Machine-learning estimates, not calculations

| Crystal | Functional | Remark | Work of separation [J/m²] |
|---|---|---|---|
| hexagonal NbN (101̄0) on top of Ba₂BiSbO₆ (112̄0) | ML-estimated r2SCAN+rVV10 | this method failed a lab check: work of separation | 1 |
| C2/m NbTe2(20-1) on P4/nmm SnO(001) | ML-estimated r2SCAN+rVV10 | this method failed a lab check: work of separation | 0.3 |
| Co₂MnSi (111) on top of PrB₆ (111) | ML-estimated r2SCAN+rVV10 | - | 3.1 |
| film of Ba (110) on B-terminated ScB₂ (112̄1) (aluminium diboride structure) | ML-estimated r2SCAN+rVV10 | this method has passed no lab check, and failed one on pairs that react | 2.3 |
| PtGe (011) on top of RbDyO₂ (0001) | ML-estimated r2SCAN+rVV10 | this method failed a lab check: work of separation | 0.6 |
| Zr₃Si (100) on top of Si (100) | ML-estimated r2SCAN+rVV10 | this method failed a lab check: work of separation | 3.7 |
| CuS (0001) on top of PtIn₂ (111) | ML-estimated r2SCAN+rVV10 | - | 1.3 |
| Au (110) on top of TiAl₃ (001) | ML-estimated r2SCAN+rVV10 | - | 3.2 |
| Cu (100) on top of ZrIr₃ (100) | ML-estimated r2SCAN+rVV10 | - | 4.1 |
| Cu₂SnS₃ (010) on top of Au₂O₃ (110) | ML-estimated r2SCAN+rVV10 | - | 2.1 |
| film of Rh (111) on C-terminated Ti₃AlC (001) (antiperovskite structure) | ML-estimated r2SCAN+rVV10 | this method has passed no lab check, and failed one on pairs that react | 4.7 |
| AlB₂ (0001) on top of YOF (011̄2) | ML-estimated r2SCAN+rVV10 | this method failed a lab check: work of separation | 0.9 |